tetragonal YSi2(001) contact to tetragonal Ba2HfS4(110) / ML-r²SCAN+rVV10 with HSE06 band edges (remark: this method failed a lab check) / n-type barrier height -0.24 eV
Cmcm Pd3Te2(010) on Fd-3m La2Zr2O7(110) / ML-r²SCAN+rVV10 with HSE06 band edges (remark: this method failed a lab check) / n-type barrier height 2.57 eV